Properties predicted by machine learning for real and hypothetical materials (not first-principles results).

TiPt8 on β-Ga2O3(100) / ML-r2SCAN with HSE06 band edges (remark: this method failed a lab check) / electron barrier: 0.70 eV
lanthanum tristannide/H-terminated diamond(110) / ML-r2SCAN with HSE06 band edges (remark: this method failed a lab check) / electron barrier: 4.71 eV
a-Te54In46 / ML-r2SCAN meta-GGA (remark: a learned potential made the glass) / static dielectric constant: 21.2
HfTiBe2Zn2Pt4(11-26) surface [R3] / ML-DFT (PBEsol) / work function: 4.39 eV
CoIr [P4/mmm] / ML-r2SCAN meta-GGA / mean linear thermal expansion at 300 K: 10.0 ppm/K
stannite Cu2MnGeTe4(001) surface / ML-RPBE / adsorption energy of OH by RPBE: 0.91 eV
Hf2TeO6(100) surface [P-1] / ML-r2SCAN+rVV10 / surface energy: 0.67 J/m²
La5Co(11-1) surface [C2/m] / ML-RPBE / adsorption energy of CH3 by RPBE: 0.33 eV
WRh5(0001) surface [P-62m] / ML-RPBE / adsorption energy of CO by RPBE: -1.79 eV
K3C2H(001) surface [Cmcm] / ML-r2SCAN meta-GGA / surface energy: 0.20 J/m²
a-Si0.8Nb0.2O2.1/silicon stack / ML-r2SCAN with hybrid band edges (remark: a learned potential made the glass; this method failed a lab check) / electron barrier: 1.57 eV
NaMgAs(001)/gallium telluride (20-1) interface / ML-r2SCAN+rVV10 (remark: this method failed a lab check) / work of separation: 0.25 J/m²
P63/mmc PtSn(10-10) on F-43m CdTe(110) / ML-r2SCAN+rVV10 with HSE06 band edges (remark: this method failed a lab check) / electron barrier: 0.46 eV
P4/mmm Sr2Nb5O9(001) on P63mc ZnO(0001)B, fit 3 / ML-r2SCAN+rVV10 (remark: this method failed a lab check) / work of separation: 2.25 J/m²
PdPb2/β-Ga2O3(-201) / ML-r2SCAN with HSE06 band edges (remark: this method failed a lab check) / electron barrier: 0.61 eV
a-Al0.8Ge0.2O1.6/silicon stack / ML-r2SCAN with hybrid band edges (remark: a learned potential made the glass; this method failed a lab check) / electron barrier: 1.15 eV
a-Se65In17Ge10Si8 / ML-r2SCAN with HSE06's shift (remark: a learned potential made the glass; this method failed a lab check) / predicted Tauc gap: 1.64 eV
Ca4MgO5 [I4/m], H interstitial defect / an ML model of the study of a defect (r2SCAN, against HSE06's band edges) (remark: further charges may be stable) / defect's formation energy in mid-gap, under the growth that favours it: 1.42 eV
Tl2PbIn2S5 [Cm] / ML-r2SCAN meta-GGA / predicted band gap: 1.30 eV
single-layer gallium telluride/titanium carbide (100) / ML-r2SCAN+rVV10 with HSE06 band edges (remark: this method failed a lab check) / electron barrier: 0.91 eV
a-Si0.75La0.21Sc0.04O1.36N0.34 / an ML model of a learned potential / density: 3.46 g/cm³
amorphous Si68Ti22P10 oxide / ML-r2SCAN+rVV10 (remark: a learned potential made the glass) / formation energy: -2.96 eV/atom
amorphous Hf65Zr20Bi15 oxide / ML-r2SCAN with HSE06's shift (remark: a learned potential made the glass; this method failed a lab check) / predicted Tauc gap: 4.39 eV
Ti5WO13 [P-1], Al on the W site / an ML model of the study of a defect (r2SCAN, against HSE06's band edges) (remark: further charges may be stable) / defect's formation energy in mid-gap, under the growth that favours it: 1.90 eV